According to ML-r2SCAN, Ir and Sn on each other's sites in IrSn4 in P3121 (charge: 0) has an energy cost of swapping two nearby atoms of 2.9 eV.